These calculated values have been blurred a little, so none is exact

Crystal & System & Method & Remark & Result \\
\hline
α-Al2O3 & interstitial Na [+1] & approximate HSE06 & - & migration barrier (within the (0 0 1) plane) 2.62 eV \\
monoclinic HfO2 & S_O substitutional defect adjacent to Zr on the Hf sublattice & approximate HSE06 & - & thermodynamic charge transition level (0/-1) from the valence band 5.14 eV \\
wurtzite GaN & nearest-neighbour pair of Li substituting for Ga and the Zn_Ga substitutional defect & approximate HSE06 & the host may rearrange around Li_Ga–Zn_Ga(+1); a lower state of Li_Ga–Zn_Ga(+1) may be missing & binding energy (positive if they attract) (Li_Ga(+1) + Zn_Ga(0) → Li_Ga–Zn_Ga(+1)) 1.41 eV \\
4H-SiC & B_Si substitutional defect with substitutional Al on the Si site as its nearest neighbour & approximate HSE06 & - & reaction energy gain for Al_Si(0) + B_Si(0) → Al_Si–B_Si(0) 0.75 eV \\